Surrogate-model predictions

Ru (0001) grown on NdGa2 (0001) by ML-r2SCAN+rVV10 -> work of separation 3.96 J/m²
Nb3Sn (110) grown on Dy2O3 (110) by ML-r2SCAN+rVV10 (remark: this method failed a lab check: work of separation) -> work of separation 2.33 J/m²
IrGe4 (0001) grown on Mo2C (101) by ML-r2SCAN+rVV10 -> work of separation 3.61 J/m²
Pt3Te4 (0001) grown on ErMg (111) by ML-r2SCAN+rVV10 -> work of separation 2.53 J/m²
Ba2Nb5O9 (001) grown on Cu2ZnGeS4 (110) by ML-r2SCAN+rVV10 (remark: this method failed a lab check: work of separation) -> work of separation 0.97 J/m²
MgPd (110) grown on RbNdSe2 (10-14) by ML-r2SCAN+rVV10 (remark: this method failed a lab check: work of separation) -> work of separation 0.89 J/m²
HfN (100) grown on W5Si3 (100) by ML-r2SCAN+rVV10 -> work of separation 2 J/m²
BaNb4O6 (001) grown on Na (100) by ML-r2SCAN+rVV10 -> work of separation 1.36 J/m²
Li (111) grown on TiSi2 (010) [Cmcm] by ML-r2SCAN+rVV10 -> work of separation 2.32 J/m²
Li (110) grown on Nb3Al2C (100) by ML-r2SCAN+rVV10 -> work of separation 2.27 J/m²
Ti3AlN (110) grown on MgI2 (0001) by ML-r2SCAN+rVV10 (remark: this method failed a lab check: work of separation) -> work of separation 0.53 J/m²
SrMg (100) grown on InP (100) by ML-r2SCAN+rVV10 (remark: this method failed a lab check: work of separation) -> work of separation 2.75 J/m²